Estimates for ideal, clean interfaces

Formula	Theory	Work of separation [J/m^2]
Ag2SeO4(011) [Fddd] deposited on SrF2(110) [Fm-3m]	surrogate r²SCAN+rVV10	0.8
PtCoO2(0001) [R-3m] deposited on NbGa3(001) [I4/mmm]	surrogate r²SCAN+rVV10	5.31
NiAl(110) [Pm-3m] deposited on BaMoO3(100) [Pm-3m]	surrogate r²SCAN+rVV10	1.98
Ta(100) [Im-3m] deposited on AuSn(10-11) [P6_3/mmc]	surrogate r²SCAN+rVV10	3.5